Estimated by a model fitted to DFT

compound & system & theory & pair binding energy (positive means attraction) for E$_F$ = E$_v$ + E$_g$/2 [eV] \\
\hline
monoclinic HfO$_2$ & fluorine in an interstitial position next to manganese in an interstitial position & ML-HSE06 hybrid DFT & 0.79 \\